compound & method & remark & valence band step from the substrate to the film [eV] \\
\hline
orthorhombic BaMgF$_4$ (010) covered by cubic LiI (110) & ML-r²SCAN+rVV10 with HSE06 band edges & - & 4.77 \\
Cc Cu2SiSe3(010) on I4/mmm Nd2O2Te(103) & ML-r²SCAN+rVV10 with HSE06 band edges & 4f levels left out & 0.20 \\
rhombohedral InSe (0001) covered by cubic MgSe (100) & ML-r²SCAN+rVV10 with HSE06 band edges & - & 0.22 \\
tetragonal LaOF (101) covered by tetragonal HfO$_2$ (001), fit 3 & ML-r²SCAN+rVV10 with HSE06 band edges & - & -0.92 \\
hexagonal ZnO (11$\bar{2}$0) covered by cubic PbTiO$_3$ (100) & ML-r²SCAN+rVV10 with HSE06 band edges & - & 0.46 \\
R-3m Ba2NF(0001) on Fd-3m Si(100), fit 3 & ML-r²SCAN+rVV10 with HSE06 band edges & - & -0.06 \\
hexagonal MoTe$_2$ (0001) covered by monoclinic Zn$_3$Mo$_2$O$_9$ (001) & ML-r²SCAN+rVV10 with HSE06 band edges & - & -1.98 \\
hexagonal BaAgP (10$\bar{1}$0) covered by trigonal SrMg$_2$Sb$_2$ (0001) & ML-r²SCAN+rVV10 with HSE06 band edges & - & -0.49 \\